Calculated results with some random noise added

formula; case; functional; remark; binding energy (attraction positive) for C_O(+6) + Ca_Hf(-2) → C_O–Ca_Hf(+4) [eV]
monoclinic HfO2; nearest-neighbour pair of Ca occupying one Hf site and C at a site normally held by O; approximate HSE06; "the host may rearrange around C_O–Ca_Hf(+4); the host may rearrange around C_O(+6); C_O(+6) may not be converged"; 3.47